Surrogate-model predictions

rutile TiO2, Y_Ti-Zr_Ti complex; ML-HSE06; binding energy for all-neutral constituents: -0.06 eV
wurtzite GaN, Sr-on-Ga substitution immediately neighbouring Y occupying one Ga site; ML-estimated HSE06; binding energy for all-neutral constituents: 0.01 eV
α-SnO, yttrium at a tin site beside barium replacing a tin atom; ML-estimated HSE06; fixed-charge binding energy (q = +1): 0 eV
silicon, single Fe interstitial next to one F atom in an interstitial position; ML-HSE06; binding energy of the neutral pair: 1.26 eV